Calculated results with some random noise added

When Ge_Al bound to a nearest-neighbour Al vacancy carrying total charge -2 in AlN (P63mc) (wurtzite) is calculated with approximate HSE06, the migration barrier (within the (0 0 1) plane) is 2.55 eV.